Estimates, from a fitted model

# ML-estimated θ_D [K]
Y2VSi8 is 558
Pb0.8Sn0.3Se0.7Te0.2 is 175
Tb3TiSe is 223
EuCo2Al2 is 328
NiTe3P is 164
DyTi2 is 247
CuH5N6S is 313
CsPb3I3Br3Cl is 107